# Predictions of a model fitted to DFT for real and hypothetical materials (not simulated directly)

## calcium manganese telluride Ca₄MnTe₅ (space group I4̄)
ML-HSE06 with spin-orbit coupling where it matters, averaged at 300 K, over all directions results
mean hole mass in HSE06: 3.9 mₑ

## TcSi₂₂O₄₄(PO₄) (space group C2), (001) face
ML-r2SCAN meta-GGA results
surface energy: 1.42 J/m2

## nickel vanadium silicide NiV₃Si₆ (space group R3̄), (101̄4) face
ML-r2SCAN meta-GGA results
work function: 4.49 eV

## Si–Mg–Sc–O–N glass (30.6 at.% Si, 7.2 at.% Mg, 2 at.% Sc, 37.9 at.% O and 22.3 at.% N)
ML-r2SCAN meta-GGA results
remark: a learned potential made the glass
formation energy: -2.19 eV/atom